Estimates from a network trained on simulations for materials that may not exist (not simulated directly):

| Compound | Space group | System | Method | Ionisation energy [eV] |
|---|---|---|---|---|
| Li2Hf4Ga2Se5S10 | Pnn2 | (100) surface | ML-r2SCAN+rVV10 | 5.44 |